ML-r2SCAN gives melt-quenched amorphous silicon lithium tantalum oxynitride (Si0.63Li0.33Ta0.04O1.072N0.302) (remark: a learned potential made the glass) an energy of formation per atom of -2.4 eV per atom.

ML-r2SCAN+D3 predicts that melt-quenched amorphous S0.53Ge0.41Si0.06 (remark: a learned potential made the glass) has an energy of formation per atom of -0.3 eV per atom.

ML-r2SCAN+D3 gives melt-quenched amorphous Se0.72Si0.28 (remark: a learned potential made the glass) an energy of formation per atom of -0.3 eV per atom.

ML-r2SCAN predicts that melt-quenched amorphous gallium scandium oxynitride (Ga0.8Sc0.2O0.879N0.414) (remark: a learned potential made the glass) has an energy of formation per atom of -1.9 eV per atom.

ML-r2SCAN+D3 predicts that amorphous Ga11Sb11Se62S16 (remark: a learned potential made the glass) has an energy of formation per atom of -0.2 eV per atom.

ML-r2SCAN+D3 predicts that melt-quenched amorphous Te0.48Sb0.38Si0.08S0.06 (remark: a learned potential made the glass) has an energy of formation per atom of 0.0 eV per atom.

ML-r2SCAN predicts that melt-quenched amorphous Al0.51Sc0.49Ox (remark: a learned potential made the glass) has an energy of formation per atom of -3.4 eV per atom.

ML-r2SCAN predicts that melt-quenched amorphous strontium germanium magnesium oxynitride (Sr0.42Ge0.37Mg0.21O0.728N0.428) (remark: a learned potential made the glass) has an energy of formation per atom of -2.0 eV per atom.

ML-r2SCAN gives melt-quenched amorphous La0.4Si0.4Ta0.2O1.9 (remark: a learned potential made the glass) an energy of formation per atom of -3.3 eV per atom.

ML-r2SCAN gives melt-quenched amorphous Al0.46Si0.43La0.11O1.72 (remark: a learned potential made the glass) an energy of formation per atom of -3.1 eV per atom.

ML-r2SCAN predicts that melt-quenched amorphous Al0.32Y0.31Si0.31Ti0.06O1.69 (remark: a learned potential made the glass) has an energy of formation per atom of -3.3 eV per atom.

ML-r2SCAN gives amorphous Si91Mg9 oxide (remark: a learned potential made the glass) an energy of formation per atom of -2.9 eV per atom.

ML-r2SCAN predicts that amorphous Si54Mg36Y10 oxide (remark: a learned potential made the glass) has an energy of formation per atom of -3.0 eV per atom.

ML-r2SCAN predicts that amorphous Si59Ti41 oxide (remark: a learned potential made the glass) has an energy of formation per atom of -2.9 eV per atom.

ML-r2SCAN gives melt-quenched amorphous gallium aluminum tantalum titanium oxynitride (Ga0.38Al0.35Ta0.21Ti0.06O1.468N0.181) (remark: a learned potential made the glass) an energy of formation per atom of -2.6 eV per atom.

ML-r2SCAN+D3 gives melt-quenched amorphous Se0.67As0.2Te0.13 (remark: a learned potential made the glass) an energy of formation per atom of 0.0 eV per atom.

ML-r2SCAN gives melt-quenched amorphous silicon strontium oxynitride (Si0.89Sr0.11O1.446N0.296) (remark: a learned potential made the glass) an energy of formation per atom of -2.6 eV per atom.

ML-r2SCAN+D3 gives melt-quenched amorphous Te0.34Ge0.31Se0.27As0.08 (remark: a learned potential made the glass) an energy of formation per atom of 0.0 eV per atom.

ML-r2SCAN+D3 predicts that amorphous As15S38Sb47 (remark: a learned potential made the glass) has an energy of formation per atom of -0.1 eV per atom.

ML-r2SCAN gives amorphous Si47Mg35Ta18 oxide (remark: a learned potential made the glass) an energy of formation per atom of -2.9 eV per atom.

ML-r2SCAN predicts that melt-quenched amorphous Si0.85Al0.11Ti0.04O1.95 (remark: a learned potential made the glass) has an energy of formation per atom of -2.9 eV per atom.

ML-r2SCAN gives amorphous Ga53Al34Sr13 oxide (remark: a learned potential made the glass) an energy of formation per atom of -2.7 eV per atom.

ML-r2SCAN predicts that melt-quenched amorphous silicon titanium yttrium oxynitride (Si0.64Ti0.26Y0.1O1.209N0.494) (remark: a learned potential made the glass) has an energy of formation per atom of -2.4 eV per atom.

ML-r2SCAN predicts that melt-quenched amorphous lanthanum silicon yttrium oxynitride (La0.52Si0.36Y0.12O1.222N0.305) (remark: a learned potential made the glass) has an energy of formation per atom of -3.0 eV per atom.